The ML-estimated rigidity modulus of CuMn2 has a value of 61 GPa. The material of interest, N3Si4, has an ML-estimated shear modulus μ of 93 GPa. As discussed, the ML-estimated rigidity modulus of Co5Ge3 is 65 GPa.